These calculated values have been blurred a little, so none is exact.

Modelling C on N's site next to Zn on Ga's site in wurtzite GaN (P63mc) with approximate DFT-HSE06, one finds that the metastable double donor level (2+/+) above Ev is 1.49 eV.
For the Se_{Si}-Sb_{Si} associate in diamond cubic elemental silicon, the donor level (+/0) above Ev at the approximate DFT-r2SCAN level of theory is about 0.4 eV.
Here the hole barrier from PtAs2 into BaZrO3 for Pa-3 PtAs2(100) on Pm-3m BaZrO3(100) is given by approximate r²SCAN+rVV10 with HSE06 band edges as about 2.67 eV.
If approximate DFT-r2SCAN is used for diffusion of interstitial oxygen in 3C-carborundum (net charge 0) (remark: r2SCAN's barrier changed by +0.33 eV from the smaller supercell to the larger, so it may not be converged in the cell's size), the resulting barrier to long-range migration in three dimensions is about 2.50 eV.
The approximate r²SCAN with HSE06 band edges data give the hole injection barrier for HfSiO4 with a crystalline Ti3WC4 metal gate, with 4.5 interfacial O atoms per nm² (remark: a learned potential made the glass; doubtful) as about 4.6 eV.
Using approximate DFT-HSE06, we find that the impurity energy at the interface relative to the Ge interior for Be_Ge or Be_Si at the Ge/Si(111) interface (1.95×10¹⁴ per cm²) is about 0.21 eV.
The metastable acceptor level (0/−) above Ev obtained with approximate DFT-HSE06 for the O_{i}-H_{i} associate in beta-trisilicon tetranitride (#176) (remark: the host may rearrange around H_i–O_i(-1)) is 1.4 eV.
Entry for V_{Ti}-mediated Ni_{Ti} diffusion in C54 titanium disilicide: approximate DFT-r2SCAN upper bound on the migration barrier in the (0 0 1) plane = 3.9 eV.
Within the approximate DFT-HSE06 approximation, the Eb for neutral pair from neutral constituents (energy cost of separating the pair) for P on Te's site next to P on Te's site in zinc-blende CdTe (F-43m) (remark: the host may rearrange around P_Te–P_Te(0)) takes the value about 0.5 eV.
The short answer is that the approximate DFT-HSE06 Eb for neutral pair from neutral constituents (energy cost of separating the pair) for Ge on Al's site next to a vacancy of N in wurtzite AlN (P63mc) is about 2.93 eV.
The entry for the S-doped Cu Σ17(223) grain boundary (spacious substitutional site) records the approximate HSE06 (VASP, on a learned potential's structure, coarse mesh) grain boundary segregation energy per defect as about -0.2 eV.
This section concerns Al- or Ga-site Cd at the AlN-on-GaN(0001) interface (2.85×10¹⁴ per cm²), whose interfacial segregation energy relative to bulk GaN in approximate DFT-HSE06 is about 0.0 eV.
Our approximate DFT-HSE06 estimate of the highest saddle-point energy for solute jumps for V_{Zn}-mediated Mg_{Zn} diffusion in zincblende zinc monoselenide (doubly negative) is 0.32 eV.
With approximate PBE0, the Eb for S_{O}^•• + Zr_{Ga}^• ⇌ (S_{O}–Zr_{Ga})^••• (energy cost of separating the pair) for the Zr_{Ga}-S_{O} associate in β-gallium sesquioxide (#12) is -1.66 eV.
Note on F as an interstitial at the interface of AlN on GaN(0001) (2.85×10¹⁴ per cm²): energy at an interstitial site in the interface with respect to the main interfacial site with approximate DFT-r2SCAN is 0.0 eV.
According to approximate DFT-r2SCAN, the migration energy for two-dimensional diffusion in the (0 0 1) plane for diffusion of interstitial potassium in bulk 2H-moly disulfide (singly positive) (remark: r2SCAN's barrier changed by -0.35 eV from the smaller supercell to the larger, so it may not be converged in the cell's size) equals about 1.6 eV.
In the approximate DFT-r2SCAN description of diffusion of interstitial sodium in wurtzite zinc monoxide (singly positive), the migration energy for two-dimensional diffusion in the (0 0 1) plane is about 1.12 eV.
For diffusion of interstitial platinum in θ-aluminum(III) oxide (doubly positive), we find the approximate DFT-HSE06 barrier to migration in the [0 1 0] direction to be 0.9 eV.
